# Estimates from a network trained on simulations (not first-principles results)

1. Al3BaGa3Rh2Sr in P2/m, No. 10: ML-r²SCAN bare plasma frequency ωpl 3.75 eV
2. CaGa4Ni2Sb8 in Pnma, No. 62: ML-r2SCAN+D4, from the Fermi surface mean plasma frequency 1.93 eV
3. Mo3WFe2 in Cmmm: ML-r²SCAN bare plasma frequency ωpl 4.00 eV
4. Mg2SnSr in P4/nmm, No. 129: ML-r²SCAN bare plasma frequency ωpl 2.71 eV
5. CeCoDy2Eu3Si5 in P3m1, No. 156: ML-r2SCAN+rVV10 bare plasma frequency ωpl 1.29 eV
6. Fe3Ni14Pt28Sb3 in P3m1, No. 156: ML-r²SCAN bare plasma frequency ωpl 3.47 eV
7. GaInZnZr in Pmmm, No. 47: ML-r²SCAN bare plasma frequency ωpl 5.64 eV
8. AuMg4Pt in P4/mmm, No. 123: ML-r²SCAN bare plasma frequency ωpl 6.55 eV
9. RhZn in P4/mmm, No. 123: ML-r²SCAN Drude plasma frequency calculated with r2SCAN 7.18 eV
10. AlCuPdZn in F-43m, No. 216: ML-r²SCAN bare plasma frequency ωpl 8.77 eV
11. AuDy2Ni in Fm-3m, No. 225: ML-r²SCAN Drude plasma frequency calculated with r2SCAN 5.71 eV
12. HfLaNi10 in Pmmm, No. 47: ML-r²SCAN bare plasma frequency ωpl 3.68 eV